Machine-learning estimates, not calculations

Within ML-HSE, P on O's site next to Ta on Hf's site in monoclinic HfO2 [P21/c] (remark: shallow levels aren't counted) is found to have a (+4/+2) CTL above the VBM of 2.1 eV. Within ML-estimated HSE, Ge on Si's site next to interstitial vanadium (V, which isn't a vacancy) in 4H-SiC [P63mc] (remark: shallow levels aren't counted) is found to have a (+3/+2) CTL above the VBM of 0.55 eV.